Surrogate-model predictions

Fm-3m lutetium monosulfide (100)/Fd-3m LuRh2(100) stack by surrogate r2SCAN+rVV10 => ideal work of separation 2.72 J/m2
I4/mmm Ba4As2O(001)/Fd-3m gadolinium stannate (110) stack by surrogate r2SCAN+rVV10 => ideal work of separation 1.22 J/m2
P63/mmc Ti2AlN(0001)/Fm-3m lanthanum antimonide (100) stack by surrogate r2SCAN+rVV10 => ideal work of separation 2.38 J/m2
P42/mnm tin dioxide (110)/Fm-3m rubidium chloride (110) stack by surrogate r2SCAN+rVV10 => ideal work of separation 0.83 J/m2
Pm-3m BaNbO3(100) on Pm-3m SrTiO3(100) by surrogate r2SCAN+rVV10 (remark: this method failed a lab check: work of separation) => ideal work of separation 2.96 J/m2
P4/mcc niobium tetratelluride (111)/P-62m palladium silicide (10-10) stack by surrogate r2SCAN+rVV10 => ideal work of separation 1.59 J/m2
Pm-3m YbHg(110)/Fm-3m cesium tellurium chloride (110) stack by surrogate r2SCAN+rVV10 (remark: this method failed a lab check: work of separation) => ideal work of separation 1.44 J/m2
I4/mcm cobalt distannide (100)/P63/mmc tungsten disulfide (0001) stack by surrogate r2SCAN+rVV10 (remark: this method failed a lab check: work of separation) => ideal work of separation 0.42 J/m2